These calculated values have been blurred a little, so none is exact.

Modelling 1L molybdenum diselenide on a graphite electrode with approximate r²SCAN+rVV10, one finds that the ideal work of separation (unrelaxed) is about 0.43 J/m².
At the approximate r²SCAN (VASP, relaxed) level, the E_seg (bulk → site) for the Si0.5Ge0.5/amorphous Ti0.50(Si,Ge)0.50 interface (sample 4) with P in place of Si at site 2 of layer 3 (neighboring atoms: 1 Ge and 3 Si) is about -0.33 eV.
In the approximate r²SCAN+rVV10 description of a zirconium disilicide (010)/barium zirconate (100) stack (remark: this method failed a lab check: work of separation), the work of separation W_sep is 1.6 J/m².
The value we adopt for the approximate DFT-HSE06 pair binding energy (neutral pair from neutral constituents, energy cost of separating the pair) of the sodium-sodium pair (Na_Cd–Na_Cd) in sphalerite-type CdTe (remark: a lower state of Na_Cd–Na_Cd(0) may be missing) is 1.39 eV.
Turning to Zr migration by the interstitial mechanism in CaF2 (Fm-3m, fluorite-type, charge +4) (remark: 2 of the search's elastic bands or relaxations gave no result, which could hide a lower path; In r2SCAN a form with the displaced host atom further from the guest, or the host further rearranged, lies up to 0.8 eV below the lowest compact form; The r2SCAN search in 324 sites also met a path whose top is at only about 2.4 eV; The lowest form's or the saddle's largest moves, in the smaller cell and then in HSE06, add up to over 0.8 Å, so HSE06's value is less sure), the approximate DFT-r2SCAN migration barrier for 3D percolation amounts to 2.91 eV.
The value we adopt for the approximate r²SCAN with HSE06 band edges electron barrier height of a Zr3Au/β-Ga2O3 (100) Schottky contact (remark: this method failed its lab check) is 0.20 eV.
The predicted E_seg per defect for the co-doped Σ19(116) Rh grain boundary (H in interstice 1, S in interstice 3, H replacing Rh at the open site, P replacing Rh at the compact site), using approximate r²SCAN (Ansatz, on a learned potential's structure, mesh ang: 45), is about -0.8 eV.
Turning to S in Ag at 500 K, the approximate DFT-r2SCAN grain boundary segregation free energy amounts to about -0.6 eV.
Approximate DFT-HSE06 | the lithium-cadmium pair (Li_Ga–Cd_Ga) in wurtzite GaN (P6_3mc) (remark: the host may rearrange around Cd_Ga–Li_Ga(0)) | pair binding energy (neutral pair from neutral constituents, energy cost of separating the pair) | 0.9 eV
The work of separation W_sep without relaxation that approximate DFT-r2SCAN assigns to crystalline Tc3Nb on amorphous HfO2 with 2 O/nm² between them (remark: a learned potential made the glass) is about 2.6 J/m².
Entry for Bi_P at the In0.5Al0.5P/In0.5Ga0.5P(001) interface (0.78×10¹⁴ per cm²): approximate DFT-r2SCAN E_seg (relative to bulk In0.5Al0.5P) = -0.24 eV.
This section concerns F-43m AlP(110) on Fd-3m Ge(110), whose conduction band discontinuity ΔEc (positive if higher in AlP) in approximate r²SCAN+rVV10 with HSE06 band edges is about -0.9 eV.
Within approximate DFT-r2SCAN, the peak energy of the highest guest-atom jump for diffusion of ruthenium-site niobium via ruthenium vacancies in hcp Ru (P6_3/mmc) comes to about 1.46 eV.
In the case of Mg on Si's site next to a vacancy of O in alpha-quartz SiO2 (P3221) (remark: the host may rearrange around Mg_Si(0)), the pair binding energy (neutral pair from neutral constituents, energy cost of separating the pair) from approximate DFT-HSE06 is about 5.41 eV.
We report the approximate DFT-HSE06 pair binding energy (neutral pair from neutral constituents, energy cost of separating the pair) for the vacancy-nitrogen pair (V_Mg–N_O) in periclase (MgO) (remark: N_O–v_Mg can rearrange into a lower defect) as 1.72 eV.
If approximate DFT-r2SCAN is used for the Mo Σ3(112) grain boundary with S substituted at the loose site, the resulting E_seg per defect is -0.6 eV.
For reference, the approximate DFT-r2SCAN pair binding energy ((C_O-N_O)••••••• formed from C_O•••••• + N_O•, energy cost of separating the pair) for the nitrogen-carbon pair (N_O–C_O) in monoclinic HfO2 (remark: C_O–N_O(+7) may not be converged; the host may rearrange around C_O(+6); C_O(+6) may not be converged; a level of C_O–N_O may be missing) is about 0.25 eV.
Method: approximate DFT-r2SCAN; property: E_seg (relative to bulk Al0.25Ga0.75As); structure: C_As at the Al0.25Ga0.75As/GaAs(001) interface (0.78×10¹⁴ per cm²); value: 0.0 eV.
